Surrogate-model predictions

ML-r2SCAN+rVV10 predicts that an orthorhombic RbO(001)/hexagonal K3As(10-10) junction has a work of separation of 0.26 J/m². ML-r2SCAN+rVV10 predicts that an orthorhombic CrB(010)/rhombohedral Ni3Se2(11-20) junction has a work of separation of 4.58 J/m². ML-r2SCAN+rVV10 predicts that the Ca(001)–V-terminated 211 MAX-type V2AlC(0001) interface (remark: this method has passed no lab check, and failed one on pairs that react) has a work of separation of 2.11 J/m². ML-r2SCAN+rVV10 predicts that a rhombohedral AlF3(01-12)/hexagonal BaAgSb(10-10) junction has a work of separation of 0.36 J/m². ML-r2SCAN+rVV10 gives a cubic CoO(100)/cubic SrS(100) junction a work of separation of 0.63 J/m². ML-r2SCAN+rVV10 predicts that a hexagonal Zr5Si3(0001)/trigonal SrZn2P2(0001) junction (remark: this method failed a lab check: work of separation) has a work of separation of 2.3 J/m². ML-r2SCAN+rVV10 predicts that a hexagonal TiSe(10-10)/TiSi2(010) (Cmcm) junction has a work of separation of 3.28 J/m². ML-r2SCAN+rVV10 predicts that a rhombohedral KYS2(0001)/tetragonal YPO4(100) junction has a work of separation of 0.26 J/m².